Learned estimates of DFT results for possibly hypothetical materials (not simulated directly)

## Sc$_{2}$LuCs$_{3}$F$_{12}$ (P4mm)
ML-r2SCAN meta-GGA results
elastic constant (C66): 21 GPa

## CaMg$_{7}$ (I4/mmm)
ML-r2SCAN meta-GGA results
elastic constant (C66): 26 GPa